Estimates from a network trained on simulations for possibly hypothetical materials (not calculations)

With ML-r²SCAN with HSE06 band edges, we obtain for a Mn_Zn center in Zn₂BaSi₂O₇ in Pmn2₁ (at the chemical potential limit most favorable to the defect) (remark: further charges may be stable) a defect formation energy at mid-gap of 0.00 eV.
With ML-HSE06 hybrid DFT, we obtain for Cs₆Te₂O in P4₁22 a predicted band gap of 2.55 eV.
Calculations on Vac_Ga migration in Ga₄P₃As in P-43m (ion charge: 3, path: the easiest) with ML-HSE06 on a learned potential's paths yield a migration barrier of 2.00 eV.
Calculations on In₃Ca₂BO₈ in C2 with ML-HSE06, on the structure from r²SCAN yield a HSE06 electronic dielectric constant of 3.49.
Calculations on monolayer SnSe on graphite with ML-r²SCAN+rVV10 with HSE06 band edges (remark: this method failed a lab check) yield a Schottky barrier height for electrons of 1.34 eV.
With ML-r²SCAN+rVV10, we obtain for Ba2Sr2Bi3 in C2/m a compression modulus of 26.3 GPa.
Calculations on OsK₂O₂F₄ in I4/mmm with ML-r2SCAN meta-GGA yield a CBM effective mass of 8.3 m0.
With ML-r2SCAN meta-GGA, we obtain for RuNbP₈ in P-31c a modulus of elasticity in shear of 106 GPa.
Calculations on tetragonal dinickel boride (101) on a cubic zinc selenide (110) substrate with ML-r²SCAN+rVV10 (remark: this method failed a lab check) yield a work of separation of 1.60 J m-2.
With ML-r2SCAN meta-GGA, we obtain for a Mg₂La/zinc oxide (000-1) stack a γ_int of -6.90 J m-2.
With ML-r²SCAN+rVV10, we obtain for the Zn₂Ac(11-20) surface in P6/mmm a WF of 3.30 eV.
Calculations on GaBa₂LiSe₄ in I-42m with ML-HSE06+D3 yield a predicted band gap of 2.70 eV.
Calculations on monolayer PdSe2 on VS2 with ML-r²SCAN+rVV10 with HSE06 band edges (remark: this method failed a lab check) yield a Schottky barrier height for electrons of 1.64 eV.
Calculations on NbPt2 on SiGe(001) with ML-r2SCAN meta-GGA yield a γ_int of 0.19 J m-2.
Calculations on a Rb_W center in Rb₂WS₄ (rubidium tetrathiotungstate) in Pnma with ML-DD-RSH-CAM (remark: further charges may be stable) yield a charge-state transition level (0/−) referenced to the VBM of 2.27 eV.
Calculations on the antimony(01-12)/1L tin monosulfide junction with ML-r²SCAN+rVV10 yield a Wad (unrelaxed) of 0.43 J m-2.
Calculations on the (010) surface of YLi2Ge in Cmcm with ML-RPBE yield an energy of nitrogen adsorption with the revised Perdew–Burke–Ernzerhof (RPBE) functional of -0.90 eV.
Calculations on amorphous SnO₂-SiO₂-In₂O₃ (29.6 mol% SiO₂ and 5.8 mol% In₂O₃, balance SnO₂) with ML-r²SCAN with HSE06's shift (remark: a learned potential made the glass; this method failed a lab check) yield a predicted optical band gap (Tauc) of 2.87 eV.
With ML-HSE06 hybrid DFT, we obtain for MoNpZr₃N₈ in Pc an electronic part of the relative permittivity (εel) of 9.9.
Calculations on an amorphous SiO₂–HfO₂ dielectric stack incorporating a layer of Al–Tc–O with cation fractions of 75% Al and 25% Tc with ML-r2SCAN meta-GGA (remark: a learned potential made the glass; this method failed a lab check; the HfO2 is largely crystalline) yield a ΔVt of 0.041 V.
Calculations on a 4H-SiC channel with a Nb₀.₈Al₀.₂O₂.₃ dielectric with ML-r²SCAN with hybrid band edges (remark: a learned potential made the glass; this method failed a lab check) yield a barrier height for electrons going from the semiconductor to the insulator of -0.16 eV.
Calculations on FrHgPo in Immm with ML-r²SCAN+rVV10 yield a CBM effective mass of 0.107 m0.
Calculations on a Ga_S center in CuGaS₂ (copper gallium sulfide) in I-42d with ML-HSE06 hybrid DFT (remark: further charges may be stable) yield a charge-state transition level (+/0) referenced to the VBM of 0.97 eV.
With ML-r2SCAN meta-GGA, we obtain for a nickel disilicide/AlGaN₂(000-1) stack a γ_int of 1.14 J m-2.